Machine-learning estimates, not calculations

Crystal  Symmetry  System  Method  Remark  Result
HfO2  Pca21  complex of F on the O site and a Ni atom at an interstitial site  ML-HSE06  shallow levels aren't counted  E_C − ε(+1/0) 1.03 eV
4H-SiC  -  Te on the C sublattice in the first coordination shell of one S atom in place of a host C atom  ML-HSE06  shallow levels aren't counted  +4/+2 thermodynamic level below the CBM 1.6 eV
β-Si3N4  -  nearest-neighbor pair of a Mn atom at an interstitial site and Mg on the Si site  estimated HSE06  shallow levels aren't counted  E_C − ε(0/-1) 2.77 eV